Machine-learning estimates for real and hypothetical materials:

| Formula | Functional | Density [g/cm³] |
|---|---|---|
| amorphous Se0.76Ge0.17As0.07 | an ML model of a learned potential | 4.00 |